Estimated by a model fitted to DFT

crystal & symmetry & case & functional & result \\
\hline
hexagonal BN & - & Cl$_\text{N}$-Ca$_\text{B}$ complex & ML-estimated HSE06 hybrid DFT & E$_b$ (isolated defects minus complex) for neutral defects 4.5 eV \\
monoclinic ZrHfO$_4$ & Pc & Na$_\text{Zr}$-Mg$_\text{Hf}$ complex, alloy in an ordered configuration & ML-predicted HSE06 hybrid DFT & E$_b$ (isolated defects minus complex) for neutral defects 1.47 eV \\
zinc-blende AlAs & F-43m & interstitial Ni next to interstitial Ni & estimated HSE06 hybrid DFT & E$_b$ (isolated defects minus complex) for neutral defects 0.25 eV \\
zinc-blende ZnSe & - & K$_\text{i}$-C$_\text{Zn}$ complex & ML-HSE06 hybrid DFT & E$_b$ (isolated defects minus complex) for Fermi energy at the conduction band edge 1.44 eV \\
α-Al$_2$O$_3$ & - & Ni$_\text{i}$-Cl$_\text{O}$ complex & ML-estimated HSE06 hybrid DFT & E$_b$ (isolated defects minus complex) for Fermi energy at the conduction band edge 0.95 eV \\
zircon-type HfSiO$_4$ & - & Cl$_\text{i}$-Y$_\text{Si}$ complex & estimated HSE06 hybrid DFT & E$_b$ (isolated defects minus complex) for Fermi energy at the conduction band edge 0.03 eV \\
C & Fd-3m & Al on C's site next to interstitial F & ML-estimated HSE06 hybrid DFT & E$_b$ (isolated defects minus complex) for Al$_\text{C}$′ + F$_\text{i}$′ ⇌ (Al$_\text{C}$-F$_\text{i}$)′′ -0.97 eV \\
monoclinic ZrO$_2$ & - & Re$_\text{Zr}$-Lu$_\text{Zr}$ complex & ML-HSE06 hybrid DFT & E$_b$ (isolated defects minus complex) for Lu$_\text{Zr}$′ + Re$_\text{Zr}^{•}$ ⇌ (Lu$_\text{Zr}$-Re$_\text{Zr}$)$^{×}$ 0.31 eV \\
Si-I & - & Cu$_\text{i}$-V$_\text{Si}$ complex & surrogate HSE06 hybrid DFT & E$_b$ (isolated defects minus complex) for Fermi energy at mid-gap 1.55 eV \\
zircon-type ZrSiO$_4$ & - & Mn$_\text{Zr}$-La$_\text{Zr}$ complex & ML-estimated HSE06 hybrid DFT & E$_b$ (isolated defects minus complex) for Fermi energy at the valence band edge 0.08 eV \\
cubic GaP & - & In$_\text{Ga}$-In$_\text{Ga}$ complex & ML-estimated HSE06 hybrid DFT & E$_b$ (isolated defects minus complex) for In$_\text{Ga}^{×}$ + In$_\text{Ga}^{×}$ ⇌ (In$_\text{Ga}$-In$_\text{Ga}$)$^{×}$ 0 eV \\
wurtzite AlN & P63mc & Fe on Al's site next to Ga on Al's site & estimated HSE06 hybrid DFT & E$_b$ (isolated defects minus complex) for Fe$_\text{Al}$′ + Ga$_\text{Al}^{×}$ ⇌ (Fe$_\text{Al}$-Ga$_\text{Al}$)′ -0.01 eV \\
β-Si$_3$N$_4$ & - & C$_\text{i}$-B$_\text{Si}$ complex & ML-HSE06 hybrid DFT & E$_b$ (isolated defects minus complex) for Fermi energy at the valence band edge 2.86 eV \\
2H-WSe$_2$ & - & Ni$_\text{i}$-Ca$_\text{W}$ complex & ML-estimated HSE06 hybrid DFT & E$_b$ (isolated defects minus complex) for Fermi energy at mid-gap 1.11 eV \\
MgO & Fm-3m & As on O's site next to Sc on Mg's site & surrogate HSE06 hybrid DFT & E$_b$ (isolated defects minus complex) for As$_\text{O}^{••}$ + Sc$_\text{Mg}^{•}$ ⇌ (As$_\text{O}$-Sc$_\text{Mg}$)$^{•••}$ -0.7 eV \\
zinc-blende InP & - & W$_\text{In}$-Sn$_\text{In}$ complex & estimated HSE06 hybrid DFT & E$_b$ (isolated defects minus complex) for Fermi energy at the valence band edge -0.93 eV \\
diamond-cubic Ge & Fd-3m & B on Ge's site next to interstitial Cu & ML-HSE06 hybrid DFT & E$_b$ (isolated defects minus complex) for Fermi energy at the conduction band edge 0.39 eV \\
rutile GeO2 & P42/mnm & Lu on Ge's site next to Ta on Ge's site & surrogate HSE06 hybrid DFT & E$_b$ (isolated defects minus complex) for Fermi energy at the conduction band edge 0.6 eV \\
alpha-quartz SiO2 & P3221 & Lu on Si's site next to P on O's site & estimated HSE06 hybrid DFT & E$_b$ (isolated defects minus complex) for Lu$_\text{Si}^{•}$ + P$_\text{O}^{••}$ ⇌ (Lu$_\text{Si}$-P$_\text{O}$)$^{•••}$ 5.51 eV \\
molybdenite (MoS$_2$) & P6$_3$/mmc & Cl$_\text{i}$-Be$_\text{Mo}$ complex & ML-HSE06 hybrid DFT & E$_b$ (isolated defects minus complex) for Be$_\text{Mo}$′′ + Cl$_\text{i}^{•}$ ⇌ (Be$_\text{Mo}$-Cl$_\text{i}$)′ 2.03 eV \\
monoclinic HfO$_2$ & P2$_1$/c & Mn$_\text{i}$-Lu$_\text{Hf}$ complex & ML-HSE06 hybrid DFT & E$_b$ (isolated defects minus complex) for Lu$_\text{Hf}$′ + Mn$_\text{i}$′ ⇌ (Lu$_\text{Hf}$-Mn$_\text{i}$)′′ -0.04 eV \\
bixbyite In$_2$O$_3$ & Ia$\bar{3}$ & N$_\text{i}$-P$_\text{O}$ complex & ML-HSE06 hybrid DFT & E$_b$ (isolated defects minus complex) for neutral defects 1.59 eV \\
hexagonal La2O3 & P-3m1 & Nb on La's site next to Si on La's site & ML-estimated HSE06 hybrid DFT & E$_b$ (isolated defects minus complex) for Fermi energy at the conduction band edge 0.46 eV \\
wurtzite ZnO & - & Mg$_\text{Zn}$-Cl$_\text{O}$ complex & surrogate HSE06 hybrid DFT & E$_b$ (isolated defects minus complex) for Cl$_\text{O}^{•}$ + Mg$_\text{Zn}^{×}$ ⇌ (Cl$_\text{O}$-Mg$_\text{Zn}$)$^{•}$ -0.11 eV \\